| compound | space group | case | method | result |
|---|---|---|---|---|
| tetragonal ScTa<sub>2</sub>WC<sub>4</sub>(001) surface | P4/mmm, No. 123 | - | ML-RPBE | adsorption energy of H by RPBE 0.0 eV |
| monoclinic Ga<sub>2</sub>Sn<sub>2</sub>O<sub>5</sub>(101) surface | C2, No. 5 | - | ML-RPBE | adsorption energy of OH by RPBE 0.6 eV |
| tetragonal Zr<sub>4</sub>Si<sub>3</sub>AsRh<sub>4</sub>(104) surface | P4/mmm, No. 123 | - | ML-RPBE | adsorption energy of OH by RPBE -1.5 eV |
| tetragonal Sc<sub>2</sub>TiCN<sub>2</sub>(001) surface | I4/mmm, No. 139 | - | an ML model of the study of adsorption in HSE06 (starting from r²SCAN's structures) | adsorption energy of H by HSE06 -0.4 eV |
| monoclinic ScInHfS<sub>5</sub>(100) surface | C2/c, No. 15 | - | ML-r2SCAN | adsorption energy of H2O by r2SCAN -1.0 eV |
| hexagonal Zr<sub>2</sub>AlN(10-10) surface | P6<sub>3</sub>/mmc, No. 194 | - | an ML model of the study of adsorption in HSE06 (starting from r²SCAN's structures) | adsorption energy of O by HSE06 -2.7 eV |
| YAg2P2 | I4/mmm | (103) surface | ML-RPBE | adsorption energy of CO by RPBE -0.5 eV |
| orthorhombic Zr<sub>12</sub>Sn<sub>8</sub>SeTe<sub>3</sub>(001) surface | Pmm2, No. 25 | - | an ML model of the study of adsorption in HSE06+D4 (starting from r²SCAN's structures) | adsorption energy of H by HSE06+D4 -0.1 eV |
| cubic GaZr<sub>7</sub>N<sub>8</sub>(100) surface | Fm-3m, No. 225 | - | an ML model of the study of adsorption in HSE06+D4 (starting from r²SCAN's structures) | adsorption energy of H by HSE06+D4 -0.7 eV |
| cubic Ir<sub>3</sub>Ga(111) surface | Pm-3m, No. 221 | - | ML-RPBE | adsorption energy of C by RPBE 1.6 eV |
| tetragonal silver antimony telluride(100) surface | P4/mmm, No. 123 | - | an ML model of the study of adsorption in HSE06+D4 (starting from r²SCAN's structures) | adsorption energy of H by HSE06+D4 0.3 eV |
| hexagonal HfSn(10-11) surface | P6<sub>3</sub>/mmc, No. 194 | - | ML-RPBE | adsorption energy of CO by RPBE -1.8 eV |